Estimates, from a fitted model

For each compound: ML-estimated fundamental gap [electron volts]; ML-estimated bulk modulus B [GPa]; ML-estimated atomic volume [Å³ per atom]; ML-estimated elastic modulus [GPa]; ML-estimated total thermal conductivity [W/(m K)]
Cs6Se7Sn2 2.36 14.1 41.0 16.8 0.61
MgO6Sr2Te 4.29 140 12.38 194 3.50
Rb2Cr3Se3O16 1.95 36.3 14.88 57 2.24
Ba2BHCO5 5.21 52 13.97 60 1.71
Mo0.97Nb0.03S2 1.84 54 17.67 95 66
Br8Hg7P2Se8Tl4 2.21 21.0 29.5 22.7 0.294
SmV0.25Sb0.75S4 1.53 46.5 23.5 51 0.97
GaN0.95Sb0.05 2.31 185 12.07 256 39.7